Estimated by a model fitted to DFT

[ML-estimated r²SCAN+rVV10] SiO₂(100) (rutile structure) covered by NiAl(110) (remark: this method failed a lab check: a work of adhesion's change between two substrates): interfacial work of separation = 0.28 J m⁻²
[ML-estimated r²SCAN+rVV10] O-terminated PtCoO₂(011̄1) (delafossite type) covered by Nb(110) (remark: this method has passed no lab check, and failed one on pairs that react): interfacial work of separation = 4.27 J m⁻²
[ML-estimated r²SCAN+rVV10] CoAl(110) on Si-ended V3Si(111) (A15 structure) (remark: this method has passed no lab check, and failed one on pairs that react): interfacial work of separation = 3.74 J m⁻²
[ML-estimated r²SCAN+rVV10] hexagonal YB₂(112̄0) on top of perovskite CaSnO₃(010) (remark: this method failed a lab check: work of separation): interfacial work of separation = 2.72 J m⁻²
[ML-estimated r²SCAN+rVV10] tetragonal MoSi₂(101) on top of cubic LaMg(100): interfacial work of separation = 2.8 J m⁻²
[ML-estimated r²SCAN+rVV10] Fm-3m CoSi2(110) on P42/nmc ZrO2(100) (remark: this method failed a lab check: work of separation): interfacial work of separation = 1.51 J m⁻²
[ML-estimated r²SCAN+rVV10] cubic Pd₁₃Te₃(111) on top of tetragonal CoPt(101): interfacial work of separation = 2.79 J m⁻²
[ML-estimated r²SCAN+rVV10] I4/mmm Y2BiO2(001) on I41/amd HfSiO4(101) (remark: this method failed a lab check: work of separation): interfacial work of separation = 1.61 J m⁻²
[ML-estimated r²SCAN+rVV10] Pm-3m MgPd(110) on Fd-3m HfMo2(110): interfacial work of separation = 3.35 J m⁻²
[ML-estimated r²SCAN+rVV10] orthorhombic W₂C(101) on top of cubic Ir(110): interfacial work of separation = 5.79 J m⁻²
[ML-estimated r²SCAN+rVV10] KMgF₃(110) (cubic perovskite type) covered by Hf(0001) (remark: this method failed a lab check: a work of adhesion's change between two substrates): interfacial work of separation = 0.96 J m⁻²
[ML-estimated r²SCAN+rVV10] P4/mmm CoPt(001) on P63/mmc Pr(0001): interfacial work of separation = 4.07 J m⁻²
[ML-estimated r²SCAN+rVV10] CsCl-type NdHg(100) on top of tetragonal CuGaSe₂(101) (remark: this method failed a lab check: work of separation): interfacial work of separation = 2.28 J m⁻²
[ML-estimated r²SCAN+rVV10] P63/mmc Sr(10-11) on Fm-3m Ir(110): interfacial work of separation = 3.19 J m⁻²
[ML-estimated r²SCAN+rVV10] tetragonal Mn₃Ga(001) on top of rhombohedral MoS₂(0001) (remark: this method failed a lab check: work of separation): interfacial work of separation = 1.4 J m⁻²
[ML-estimated r²SCAN+rVV10] Td-WTe₂(001) on top of γ′-Cu₃Al(021): interfacial work of separation = 0.77 J m⁻²